In place of calculations or measurements, all entries below give a machine-learned model's estimate of what the named method would yield. Some random noise has been added.

Turning to a defect pair of Co substituting for Zr and Cu substituting for Zr in HfZrO$_4$ (HZO) (Pc, No. 7, chemically ordered alloy), the ML-HSE06 hybrid DFT binding energy (positive if they attract) (between neutral defects) amounts to 0.01 eV.
This section concerns V_Ga–Re_In in InGaZnO4 (indium gallium zinc oxide) (P2/m, no. 10, chemically ordered alloy), whose pairing energy for neutral pair from neutral constituents (positive if bound) in ML-HSE06 hybrid DFT is 2.7 eV.
The ML-HSE06 hybrid DFT value of the binding energy of the complex (neutral defects, positive means attraction) for selenium replacing oxygen complexed with barium replacing tin in rutile SnO2 is about 1.46 eV.
For Pd at an interstitial site complexed with Ga at the Sr position (Pd_i–Ga_Sr) in tetragonal SrTiO3, the ML-HSE06 hybrid DFT binding energy (positive if they attract) (between neutral defects) is 3.39 eV.
Here the binding energy E<sub>b</sub> for neutral pair from neutral constituents (positive means attraction) for Sb on the Al site next to Te on the O site in corundum (alumina) is given by ML-HSE06 hybrid DFT as about 0.3 eV.
Here the E_bind for neutral pair from neutral constituents (positive = bound) for Sr on Ca's site next to W on Ca's site in CaF2 (Fm-3m) is given by ML-HSE06 hybrid DFT as 0.9 eV.
The binding energy of the complex (neutral pair from neutral constituents, positive means attraction) obtained with ML-HSE06 hybrid DFT for Bi on Si's site next to Nb on Si's site in 3C-SiC (F-43m) is 0.6 eV.
